Estimated by a model fitted to DFT

{"formula": "α-Al2O3", "case": "complex of Fe substituting for Al and a Si_Al substitution", "xc": "ML-HSE06", "association energy for Fe_Al(+2) + Si_Al(+1) → Fe_Al–Si_Al(+3) [eV]": -0.83}
{"formula": "monoclinic ZrO2", "sg": "P21/c", "case": "P on Zr's site next to interstitial vanadium (V, which isn't a vacancy)", "xc": "surrogate HSE06 hybrid DFT", "E_b (neutral defects, positive if bound) [eV]": 2.1}
{"formula": "CdTe", "sg": "F-43m", "case": "Zr_int [0], zinc-blende", "xc": "ML-predicted r2SCAN", "migration barrier [eV]": 1.06}
{"formula": "hexagonal La2O3", "sg": "P-3m1", "case": "substitutional La on the O sublattice next to Mo substituting for La", "xc": "ML-HSE06", "remark": "shallow levels aren't counted", "0/-1 charge-state transition energy above the VBM [eV]": 3.93}
{"formula": "In0.5Ga0.5As, with In and Ga in alternate (001) planes (the real alloy is mostly random)", "case": "Ba_In-Be_Ga complex", "xc": "ML-HSE06", "remark": "shallow levels aren't counted", "-1/-2 thermodynamic level (from VBM) [eV]": 0.5}
{"formula": "BN", "sg": "F-43m", "case": "Ge on B's site next to Li on B's site", "xc": "ML-HSE06", "pair binding energy at total charge +1 [eV]": 0.62}
{"formula": "HfZrO4", "sg": "Pc", "case": "one Mg atom in place of a host Zr atom next to the Cd_Hf substitutional defect, an ordered alloy", "xc": "ML-predicted HSE06", "pair binding energy (Cd_Hf(0) + Mg_Zr(+1) → Cd_Hf–Mg_Zr(+1)) [eV]": 1.04}
{"formula": "beta-Ga2O3", "case": "C on O's site next to interstitial F", "xc": "ML-estimated HSE06", "binding energy (positive if they attract) (C_O(0) + F_i(-1) → C_O–F_i(-1)) [eV]": 0.61}
{"formula": "baddeleyite-type HfO2", "case": "1NN complex of substitutional Ti on the Hf site with an extra Cu atom between lattice sites", "xc": "ML-estimated HSE06", "remark": "shallow levels aren't counted", "transition level above valence band (+2/+1) [eV]": 2.39}
{"formula": "Ge", "sg": "Fd-3m", "case": "Mn_int carrying total charge +1, diamond-cubic", "xc": "ML-predicted r2SCAN", "activation energy for migration [eV]": 0.38}
{"formula": "silicon", "case": "Al at a site normally held by Si in the first coordination shell of substitutional Au on the Si site", "xc": "estimated HSE06", "pair binding energy (Al_Si(-1) + Au_Si(+1) + h⁺ → Al_Si–Au_Si(+1)) [eV]": 1.27}
{"formula": "wurtzite BeO", "sg": "P63mc", "case": "N-on-O substitution adjacent to Sr substituting for Be", "xc": "ML-estimated HSE06", "pair binding energy (N_O(+1) + Sr_Be(0) → N_O–Sr_Be(+1)) [eV]": 1.79}
{"formula": "fluorite CeO2", "case": "Se_O substitutional defect paired with the Sr-on-Ce substitution at nearest-neighbour distance", "xc": "ML-HSE06", "fixed-charge binding energy for Se_O(0) + Sr_Ce(-2) → Se_O–Sr_Ce(-2) [eV]": 0.4}
{"formula": "bixbyite In2O3", "case": "Li interstitial beside Li on the In site", "xc": "surrogate HSE06", "energy gain upon Li_In(-1) + Li_i(+1) → Li_In–Li_i(0) [eV]": 1.05}
{"formula": "3C-SiC", "case": "Lu_C bound to a nearest-neighbour C vacancy with charge -2", "xc": "ML-estimated HSE06", "rate-limiting migration barrier [eV]": 4.95}
{"formula": "cubic GaSb", "case": "nearest-neighbor pair of a vacant antimony site and phosphorus in place of one gallium atom", "xc": "ML-HSE06", "energy released by the reaction P_Ga(0) + v_Sb(-1) → P_Ga–v_Sb(-1) [eV]": 1.09}
{"formula": "LaAlO3", "sg": "R-3c", "case": "interstitial Cr in the +2 charge state, rhombohedral", "xc": "ML-r2SCAN", "diffusion barrier [eV]": 1.97}
{"formula": "cubic GaAs", "case": "single Nb atom replacing Ga paired with one C atom in place of a host As atom at nearest-neighbour distance", "xc": "ML-predicted HSE06", "fixed-charge binding energy for C_As(-1) + Nb_Ga(+1) → C_As–Nb_Ga(0) [eV]": 0.37}
{"formula": "bixbyite Sc2O3", "case": "P on O's site next to Zr on Sc's site", "xc": "ML-HSE06", "complex binding energy for total charge +6 [eV]": -1.1}
{"formula": "hafnon (HfSiO4)", "case": "W occupying one Si site and substitutional Mg on the Hf site on neighbouring sites", "xc": "ML-HSE06", "remark": "shallow levels aren't counted", "-2/-3 ionization level above the VBM [eV]": 6.82}
{"formula": "sinoite (Si2N2O)", "case": "nearest-neighbor pair of a Te atom occupying an O site and Ge on the Si site", "xc": "ML-HSE06", "remark": "shallow levels aren't counted", "0/-2 ionization level above the VBM [eV]": 4.94}
{"formula": "β-Si3N4", "case": "nearest-neighbor pair of a lithium atom at an interstitial site and barium at a silicon site", "xc": "estimated HSE06", "remark": "shallow levels aren't counted", "thermodynamic +1/0 level above the valence band [eV]": 1.26}
{"formula": "AlAs", "case": "Cl_As-V_As pair, q = +3, zinc-blende", "xc": "ML-r2SCAN", "hopping barrier for long-range diffusion [eV]": 2.38}
{"formula": "zircon, ZrSiO4", "case": "Hf on interstitial sites, q = +4", "xc": "surrogate r2SCAN", "activation energy for migration [eV]": 1.07}
{"formula": "wurtzite AlN", "case": "Zn on Al's site next to interstitial N", "xc": "ML-HSE06", "remark": "shallow levels aren't counted", "E_C − ε(-2/-4) [eV]": 0.18}
{"formula": "wurtzite GaN", "case": "substitutional Re on the Ga sublattice paired with S at a N site", "xc": "ML-predicted HSE06", "binding energy (positive if they attract) (Re_Ga(+2) + S_N(+1) → Re_Ga–S_N(+3)) [eV]": -1.27}
{"formula": "rock-salt MgO", "case": "single Ga atom replacing Mg and P at a site normally held by O on neighbouring sites", "xc": "ML-predicted HSE06", "binding energy with pair and constituents neutral [eV]": 4.46}
{"formula": "zinc-blende BAs", "case": "Ti on the B site next to interstitial Na", "xc": "surrogate HSE06", "energy released by the reaction Ti_B(+1) + Na_i(+1) → Ti_B–Na_i(+2) [eV]": -0.13}
{"formula": "bulk 2H-MoS2", "case": "Mg on Mo's site next to Y on Mo's site", "xc": "ML-HSE06", "binding energy (positive if they attract) (Mg_Mo(-1) + Y_Mo(-1) → Mg_Mo–Y_Mo(-2)) [eV]": 0.62}
{"formula": "crystalline InGaZnO4, with Ga and Zn ordered in rows", "case": "one Hf atom in place of a host In atom in the first coordination shell of substitutional Zr on the Ga site", "xc": "ML-HSE06", "binding energy in the neutral charge state [eV]": -0.07}
{"formula": "2H-WSe2", "case": "substitutional O on the Se sublattice paired with interstitial Cu", "xc": "estimated HSE06", "binding energy (positive if they attract) (O_Se(0) + Cu_i(0) → O_Se–Cu_i(0)) [eV]": 0.07}
{"formula": "sphalerite (ZnS)", "case": "K at an interstitial site paired with interstitial H at nearest-neighbour distance", "xc": "estimated HSE06", "reaction energy gain for H_i(+1) + K_i(+1) → H_i–K_i(+2) [eV]": -0.19}